Values estimated by a neural network for possibly hypothetical materials (not simulated directly):

Crystal  Space group  Case  Functional  Remark  Result
Cd$_4$OSe$_3$  No. 31  -  ML-HSE06 with spin-orbit coupling where it matters, averaged at 300 K, over all directions  -  mean hole mass in HSE06 0.9 mₑ
TaNi$_2$Ga on an InGaAs$_2$(001) substrate  -  -  ML-r2SCAN with HSE06 band edges  this method failed a lab check  electron barrier -0.1 eV
Y2AlGe3  Pnma  -  ML-r2SCAN meta-GGA  -  bulk modulus 77 GPa
AgMg(110)/ZrSi$_2$(001)  -  -  ML-r2SCAN+rVV10  this method failed a lab check  work of separation 1.9 J/m²
Cu$_2$HgGeS$_4$(110) [I$\bar{4}$2m] on top of InSe(0001) [P6$_3$/mmc]  -  -  ML-r2SCAN+rVV10 with HSE06 band edges  -  valence offset (film less substrate) 0.1 eV
K$_2$AsI$_5$  No. 71  -  ML-r2SCAN+rVV10  -  mean electron effective mass 0.4 m_e
ordered CsBa$_{0.5}$Ca$_{0.5}$Br$_3$  No. 14  (1 0 0) surface  ML-r2SCAN meta-GGA  -  surface energy 0.2 J/m2
MoMnPd$_{14}$  No. 123  -  ML-r2SCAN meta-GGA  -  predicted band gap 0.0 eV
CsCl-type strontium oxide  -  (2 1 1) surface  ML-r2SCAN+rVV10  -  surface energy 0.7 J/m2
amorphous SiBON (27.8 at.% Si, 13.7 at.% B, 23.4 at.% O and 35.1 at.% N)  -  -  ML-r2SCAN with HSE06's shift  a learned potential made the glass; this method failed a lab check  predicted Tauc gap 4.8 eV
Al(100) [Fm$\bar{3}$m]/BiFeO$_3$(11$\bar{2}$0) [R3c]  -  -  ML-r2SCAN+rVV10  this method failed a lab check  work of separation 2.5 J/m²
RaSrAs$_4$Rh$_4$O$_{14}$  No. 15  -  ML-HSE06 hybrid DFT  -  electronic permittivity 4.5
TiAl on an O-terminated diamond(110) substrate  -  -  ML-r2SCAN meta-GGA  -  interface energy -4.6 J/m²
Na$_3$S$_2$VO$_6$  No. 12  -  ML-r2SCAN+U  -  formation energy -1.9 eV/atom
Ta$_{12}$Ge$_3$Sb  No. 202  (1 1 1) surface  ML-r2SCAN meta-GGA  -  surface energy 2.1 J/m2
amorphous Mo-B-Ni (23 at.% B and 8 at.% Ni, balance Mo)  -  -  ML-r2SCAN meta-GGA  a learned potential made the glass  formation energy 0.1 eV/atom
O (oxygen)  No. 225  -  ML-r2SCAN, quasi-harmonic to first order  -  mean linear thermal expansion at 300 K by r2SCAN 23 10⁻⁶/K
IrPt$_3$Si$_2$  No. 31  (0 2 1) surface  ML-r2SCAN meta-GGA  -  surface energy 2.0 J/m2
Pt$_3$BSe$_3$  No. 11  -  ML-r2SCAN meta-GGA  -  shear modulus 30 GPa
Ba$_2$Rh$_4$IrSi$_3$  No. 115  -  ML-r2SCAN meta-GGA  -  formation energy -0.7 eV/atom
ordered CdTe$_{0.25}$Se$_{0.75}$  No. 215  -  ML-r2SCAN+rVV10  -  mean linear thermal expansion at 300 K 4 ppm/K
Te3Rh2Cd3  R3m  (0001) surface  ML-r2SCAN meta-GGA  -  surface energy 0.4 J/m2
ZnCeF$_6$  No. 148  (0001) surface, from the bulk band edges  ML-r2SCAN meta-GGA  -  ionization energy 10.0 eV
amorphous Ga$_{0.7}$Ti$_{0.3}$O$_{1.65}$ gate dielectric on ML WSe$_2$  -  -  ML-r2SCAN with hybrid band edges  a learned potential made the glass; this method failed a lab check  electron barrier 0.2 eV